melt-quenched amorphous Zr14.6W14O71.3 | ML-DFT (r2SCAN) (remark: a learned potential made the glass) | ε(0) 14.6
melt-quenched amorphous Si–Sr–Hf–Zr–O–N (20.5 at.% Si, 9.5 at.% Sr, 6.7 at.% Hf, 2.8 at.% Zr, 43 at.% O and 17.6 at.% N) | ML-DFT (r2SCAN) (remark: a learned potential made the glass) | ε(0) 11.1
amorphous Hf62Al38 oxynitride with 16% N | ML-DFT (r2SCAN) (remark: a learned potential made the glass) | ε(0) 16.7
melt-quenched amorphous Lu20.3Ta14.1O65.6 | ML-DFT (r2SCAN) (remark: a learned potential made the glass) | ε(0) 16.7
melt-quenched amorphous Ta11.9Si10.3Hf9.1O68.7 | ML-DFT (r2SCAN) (remark: a learned potential made the glass) | ε(0) 11.2
melt-quenched amorphous Te19Si8Ge6.3O66.7 | ML-DFT (r2SCAN) (remark: a learned potential made the glass) | ε(0) 12.6
melt-quenched amorphous Si–Zr–O–N (30.6 at.% Si, 7.7 at.% Zr, 32.1 at.% O and 29.6 at.% N) | ML-DFT (r2SCAN) (remark: a learned potential made the glass) | ε(0) 9.1
melt-quenched amorphous GeTeSe (atomic ratio Ge:Te:Se = 43:31:26) | ML-DFT (r2SCAN) (remark: a learned potential made the glass) | ε(0) 22.2
non-crystalline Zr₄₆Ge₂₈Si₁₃Se₁₃ | ML-DFT (r2SCAN) (remark: a learned potential made the glass) | ε(0) 18.7
melt-quenched amorphous Hf–Al–Si–O–N (28.2 at.% Hf, 8.1 at.% Al, 6.4 at.% Si, 8.6 at.% O and 48.6 at.% N) | ML-DFT (r2SCAN) (remark: a learned potential made the glass) | ε(0) 20.7
melt-quenched amorphous Al3HfTe | ML-DFT (r2SCAN) (remark: a learned potential made the glass) | ε(0) 16.3
melt-quenched amorphous SbTeSe (atomic ratio Sb:Te:Se = 27:29:44) | ML-DFT (r2SCAN) (remark: a learned potential made the glass) | ε(0) 32.9
melt-quenched amorphous Si20.8Ga8.6Al6.5O64.2 | ML-DFT (r2SCAN) (remark: a learned potential made the glass) | ε(0) 5.55
melt-quenched amorphous Al–Te–Mg–O–N (23.6 at.% Al, 12.9 at.% Te, 8 at.% Mg, 27.7 at.% O and 27.7 at.% N) | ML-DFT (r2SCAN) (remark: a learned potential made the glass) | ε(0) 13.0
melt-quenched amorphous Al32.8W4.5O62.7 | ML-DFT (r2SCAN) (remark: a learned potential made the glass) | ε(0) 9.0
amorphous Si24As12In9Te55 | ML-DFT (r2SCAN) (remark: a learned potential made the glass) | ε(0) 14.1
melt-quenched amorphous Si21.4Li15.5Al5O58.1 | ML-DFT (r2SCAN) (remark: a learned potential made the glass) | ε(0) 5.85
melt-quenched amorphous Al17.8Si7.6Zr6.2Te4.7O63.7 | ML-DFT (r2SCAN) (remark: a learned potential made the glass) | ε(0) 10.0
melt-quenched amorphous Hf16.05Nb13.89Ta0.93O69.14 | ML-DFT (r2SCAN) (remark: a learned potential made the glass) | ε(0) 20.1
amorphous W54Si25In21 oxide | ML-DFT (r2SCAN) (remark: a learned potential made the glass) | ε(0) 8.4
melt-quenched amorphous GeAsSe (atomic ratio Ge:As:Se = 19:10:71) | ML-DFT (r2SCAN) (remark: a learned potential made the glass) | ε(0) 8.3
amorphous Sb39Al24Se37 | ML-DFT (r2SCAN) (remark: a learned potential made the glass) | ε(0) 20.6
amorphous In36Cu37Al27 oxide | ML-DFT (r2SCAN) (remark: a learned potential made the glass) | ε(0) 13.1
melt-quenched amorphous La20Al20O60 | ML-DFT (r2SCAN) (remark: a learned potential made the glass) | ε(0) 17.1
melt-quenched amorphous Hf21.7Bi7.1Al6.8O64.3 | ML-DFT (r2SCAN) (remark: a learned potential made the glass) | ε(0) 19.2
amorphous Si66Hf12C8N14 at 2.537 g/cm³ | ML-DFT (r2SCAN) (remark: a learned potential made the glass) | ε(0) 17.8
melt-quenched amorphous Si–Al–O–N (33.3 at.% Si, 4.1 at.% Al, 41.9 at.% O and 20.6 at.% N) | ML-DFT (r2SCAN) (remark: a learned potential made the glass) | ε(0) 5.68
melt-quenched amorphous Si–B–O–N (35.4 at.% Si, 5.8 at.% B, 17.7 at.% O and 41.2 at.% N) | ML-DFT (r2SCAN) (remark: a learned potential made the glass) | ε(0) 6.88
amorphous Hf55Ga30Al15 oxide | ML-DFT (r2SCAN) (remark: a learned potential made the glass) | ε(0) 15.2
melt-quenched amorphous Si–In–Ti–O–N (15.3 at.% Si, 11.6 at.% In, 10.5 at.% Ti, 50.1 at.% O and 12.5 at.% N) | ML-DFT (r2SCAN) (remark: a learned potential made the glass) | ε(0) 13.9
melt-quenched amorphous Ta21.8Al6.7Ba3.5O68 | ML-DFT (r2SCAN) (remark: a learned potential made the glass) | ε(0) 15.1
melt-quenched amorphous Ca24Si17.4O58.7 | ML-DFT (r2SCAN) (remark: a learned potential made the glass) | ε(0) 9.7